Crystal	Method	Remark	Static dielectric constant ε_0
glassy La21.3Nb8.2Hf6O64.5	ML-r²SCAN	a learned potential made the glass	24